Estimated by a model fitted to DFT

According to ML-estimated r2SCAN+rVV10, Fm-3m YN(100) on Fm-3m NaBr(110) has an ideal work of separation of 0.37 J/m2. According to ML-estimated r2SCAN+rVV10, trigonal CaMg2Sb2 (10-11) covered by cubic RuAl (100) (remark: this method failed a lab check: work of separation) has an ideal work of separation of 2.55 J/m2. At the ML-estimated r2SCAN+rVV10 level, monoclinic ZrTe3 (001) covered by bcc K (100) shows an ideal work of separation of 1.04 J/m2. At the ML-estimated r2SCAN+rVV10 level, orthorhombic CaTiO3 (100) covered by cubic AlSb (110) shows an ideal work of separation of 0.91 J/m2. At the ML-estimated r2SCAN+rVV10 level, cubic AlP (110) covered by monoclinic CoGe (001) (remark: this method failed a lab check: work of separation) shows an ideal work of separation of 2.13 J/m2. At the ML-estimated r2SCAN+rVV10 level, trigonal TiTe2 (0001) covered by tetragonal TaO2 (100) shows an ideal work of separation of 0.29 J/m2. According to ML-estimated r2SCAN+rVV10, P4/mmm K2PtCl4(001) on F-43m BP(100) has an ideal work of separation of 0.32 J/m2. At the ML-estimated r2SCAN+rVV10 level, P-421c Pd4S(100) on Cmcm Ta3N5(110) (remark: this method failed a lab check: work of separation) shows an ideal work of separation of 2.14 J/m2. According to ML-estimated r2SCAN+rVV10, orthorhombic OsP2 (010) covered by orthorhombic Ir3Si4 (100) (remark: this method failed a lab check: work of separation) has an ideal work of separation of 2.55 J/m2. According to ML-estimated r2SCAN+rVV10, tetragonal SnO2 (110) covered by tetragonal TiAl (001) (remark: this method failed a lab check: work of separation) has an ideal work of separation of 4.03 J/m2. According to ML-estimated r2SCAN+rVV10, tetragonal Nb5Se4 (100) covered by hexagonal Sc5Ge3 (10-10) has an ideal work of separation of 1.25 J/m2. According to ML-estimated r2SCAN+rVV10, Cmcm TaB(010) on P-3m1 PtSe2(0001) has an ideal work of separation of 2.87 J/m2.